Rough figures, taken from calculations and perturbed at random

## alpha-gallium nitride, Ge atom occupying a Ga lattice site complexed with a C atom occupying a N lattice site
approximate HSE06 results
Eb (positive means attraction) for neutral pair from neutral constituents: 3.43 eV

## wurtzite aluminum nitride, Sc atom occupying an Al lattice site complexed with a B atom occupying an Al lattice site
approximate HSE06 results
Eb (positive means attraction) for (B_Al–Sc_Al)¹⁺ formed from B_Al¹⁺ + Sc_Al⁰: 0.5 eV

## β-gallium oxide (C2/m), Zr atom occupying a Ga lattice site complexed with a Li atom occupying a Ga lattice site
approximate HSE06 results
Eb (positive means attraction) for (Li_Ga–Zr_Ga)⁰ formed from Li_Ga¹⁻ + Zr_Ga¹⁺: 1.02 eV

## wurtzite zinc oxide, S atom occupying an O lattice site complexed with an In atom occupying a Zn lattice site
approximate HSE06 results
Eb (positive means attraction) for (In_Zn–S_O)¹⁺ formed from In_Zn¹⁺ + S_O⁰: -0.19 eV

## diamond cubic silicon (Fd-3m), substitutional Sn atom complexed with a substitutional B atom
approximate HSE06 results
Eb (positive means attraction) for Fermi energy at the valence band edge: 0.06 eV

## baddeleyite-type hafnium oxide, Nb atom occupying a Hf lattice site complexed with a C atom occupying an O lattice site
approximate HSE06 results
Eb (positive means attraction) for Fermi energy at the conduction band edge: -0.43 eV

## monoclinic ordered Hf0.5Zr0.5O2 (Pc), Ta atom occupying a Hf lattice site complexed with a Ga atom occupying a Hf lattice site, modeled as an ordered alloy
approximate HSE06 results
remark: some electrons of Ga_Hf–Ta_Hf(-4) may be the host's own; some electrons of Ga_Hf–Ta_Hf(-5) may be the host's own; Ga_Hf–Ta_Hf(-5) may not be converged; the host may rearrange around Ga_Hf–Ta_Hf(-5); the host may rearrange around Ga_Hf–Ta_Hf(-4)
(4-/5-) level's depth below the conduction band minimum: -0.08 eV

## InP (F-43m), Y migration by the vacancy mechanism, zinc-blende, on In's site, paired with a vacancy of In, charge -3
approximate HSE06 results
E_mig for 3D diffusion: 1.77 eV

## Al2O3 (R-3c), Ag migration by the interstitial mechanism, corundum, charge +1
approximate r2SCAN results
energy barrier for migration within the (0 0 1) plane: 1.3 eV

## sinoite (disilicon dinitride oxide), Al atom occupying a Si lattice site complexed with an Al atom occupying a Si lattice site
approximate HSE06 results
(1-/2-) level relative to the valence band maximum: 1.55 eV

## tetragonal germanium dioxide, missing O atom complexed with an As atom occupying a Ge lattice site
approximate HSE06 results
Eb (positive means attraction) for Fermi energy at the valence band edge: -0.62 eV

## rock-salt magnesium oxide, Ti atom occupying a Mg lattice site complexed with a Li atom occupying a Mg lattice site
approximate HSE06 results
Eb (positive means attraction) for (Li_Mg–Ti_Mg)⁰ formed from Li_Mg¹⁻ + Ti_Mg¹⁺: 0.6 eV